NbBa4Sb3O in I4/mcm by ML-r2SCAN → V/N 35 Å^3/atom